Properties predicted by machine learning for possibly hypothetical materials (not first-principles results)

amorphous zirconia covered by W3Ga was studied in ML-DFT-r2SCAN (remark: a learned potential made the glass), where its unrelaxed work of separation equals 1.61 J/m².
Within ML-DFT-r2SCAN, TiMoAs4 (Cm, #8) is found to have a formation energy of -0.50 eV/atom.
Within ML-r2SCAN+rVV10, KPaTe2Cl(10-1) (P21/m, #11) is found to have a surface energy of 0.29 J/m2.
Tl3InS2(10-11) (P31m, #157) (from the bulk band edges) was studied in ML-DFT-HSE06, where its ionization energy equals 4.23 eV.
Within ML-r2SCAN+rVV10 with HSE06 band edges, Pnnm Pd2B(101) on Pnnm CaCl2(010) (remark: this method failed a lab check) is found to have an electron barrier of 3.49 eV.
Within ML-r2SCAN+rVV10, a film of Ta2Se3(10-1) (P21/m) on calcium molybdate (112) (I41/a) (remark: this method failed a lab check) is found to have a work of separation of 0.45 J/m².
Within ML-r2SCAN+rVV10 on a learned potential's paths, Ca vacancy diffusion in Ca2SnTe3 (I4/mmm, #139) (ion charge: 2, path: the easiest) is found to have a migration barrier of 1.21 eV.
VCr2Ge (Fm-3m, #225) was studied in ML-DFT-PBEsol, where its predicted band gap equals 0.00 eV.
a film of sodium iodide (100) (Fm-3m) on copper indium diselenide (101) (I-42d) was studied in ML-r2SCAN+rVV10 with HSE06 band edges, where its valence offset (film less substrate) equals -1.22 eV.
CaAg2SiSe3S (P1, #1) was studied in ML-DFT-HSE06, where its electronic permittivity equals 6.22.
Ni2CuZn5 (Cmcm) was studied in ML-DFT-r2SCAN, where its plasma frequency equals 5.92 eV.
Within ML-r2SCAN and r2SCAN+rVV10, K3OBr (Pnma, #62) is found to have an electronic permittivity of 2.73.
Ca2HfO4(001) (Pnma, #62) was studied in ML-r2SCAN+rVV10, where its ionization energy equals 5.63 eV.
Within ML-DFT-r2SCAN, Ti3Cu4 on top of c-BN(001) is found to have an interface energy of 2.55 J/m².
Within ML-DFT-r2SCAN, Ho2Te4S11 (C2/c, #15) is found to have a hole mass of 1.26 m_e.
SrZn18Cu6Pt15 (I213, #199) was studied in ML-DFT-r2SCAN, where its plasma frequency equals 3.84 eV.